KRbZr2As2O10 (C2/m)
functional: ML-DFT (r2SCAN)
modulus of rigidity: 38.6 GPa

PaIn (Fm-3m)
functional: ML-DFT (r2SCAN)
modulus of rigidity: 28.7 GPa

NiSn3S6 (P31m, No. 157)
functional: ML-DFT (r2SCAN)
modulus of rigidity: 19.1 GPa

Zn9Al2N8 (P213, No. 198)
functional: ML-DFT (r2SCAN)
modulus of rigidity: 74 GPa

Al9Be8PbGa8Bi (P2/m, No. 10)
functional: ML-DFT (r2SCAN)
modulus of rigidity: 28.9 GPa

Co3InC (Pm-3m, No. 221)
functional: ML-DFT (r2SCAN)
modulus of rigidity: 107 GPa

Sc2RuIn (Fm-3m, No. 225)
functional: ML-DFT (r2SCAN)
modulus of rigidity: 36.4 GPa

Zr3Ti5Pt10Se2 (Cmcm, No. 63)
functional: ML-DFT (r2SCAN)
modulus of rigidity: 58 GPa

CuGe12Ti16As3 (P1, No. 1)
functional: ML-DFT (r2SCAN)
modulus of rigidity: 81 GPa

La6Ga4SnIrPt3 (P21/c)
functional: ML-DFT (r2SCAN)
modulus of rigidity: 27.2 GPa

CoSnF7 (P21/c, No. 14)
functional: ML-r²SCAN+U
modulus of rigidity: 33.5 GPa

NaBeAs (P63/mmc, No. 194)
functional: ML-r²SCAN+rVV10
modulus of rigidity: 38.9 GPa

LaCuF6 (R-3, No. 148)
functional: ML-DFT (r2SCAN)
modulus of rigidity: 19.7 GPa

Li2TaO3 (Immm, No. 71)
functional: ML-DFT (r2SCAN)
modulus of rigidity: 108 GPa

LuMo6S8 (R-3)
functional: ML-DFT (r2SCAN)
modulus of rigidity: 44.7 GPa

Al3Ag3Ge2B (P3, No. 143)
functional: ML-DFT (r2SCAN)
modulus of rigidity: 34.4 GPa

YBe2Si3 (I4cm, No. 108)
functional: ML-DFT (r2SCAN)
modulus of rigidity: 48.5 GPa

Tl2PuS3 (P21/m, No. 11)
functional: ML-r²SCAN+rVV10
modulus of rigidity: 15.6 GPa

CaAc3MnPH10 (Pc, No. 7)
functional: ML-DFT (r2SCAN)
modulus of rigidity: 36.1 GPa

La3IrNSe (P21/m, No. 11)
functional: ML-r²SCAN+rVV10
modulus of rigidity: 27.8 GPa

CaY2Cu2AgIn3 (Amm2, No. 38)
functional: ML-DFT (r2SCAN)
modulus of rigidity: 34.6 GPa

Mg5Pd6Ga (Immm)
functional: ML-DFT (r2SCAN)
modulus of rigidity: 35.1 GPa

ScCoH3 (Cmcm)
functional: ML-DFT (r2SCAN)
modulus of rigidity: 82 GPa

BaThO3 (Pnma, No. 62)
functional: ML-DFT (r2SCAN)
modulus of rigidity: 50 GPa

BaYTe2 (R-3m, No. 166)
functional: ML-r²SCAN+rVV10
modulus of rigidity: 25.5 GPa

Li2CdGeTe2S2 (Fmm2)
functional: ML-r²SCAN+rVV10
modulus of rigidity: 14.9 GPa

CrPd5Ni4 (P4/mmm)
functional: ML-DFT (r2SCAN)
modulus of rigidity: 69 GPa

As (P21/m, No. 11)
functional: ML-DFT (r2SCAN)
modulus of rigidity: 14.3 GPa

La2AlInH12 (P-1)
functional: ML-DFT (r2SCAN)
modulus of rigidity: 29.4 GPa

NdCaSc4 (P6/mmm)
functional: ML-DFT (r2SCAN)
modulus of rigidity: 25.5 GPa

Y2CoIrIn (Imm2)
functional: ML-DFT (r2SCAN)
modulus of rigidity: 36.5 GPa

C12H6N18ONa2 (C2/c, No. 15)
functional: ML-r²SCAN+rVV10
modulus of rigidity: 8.3 GPa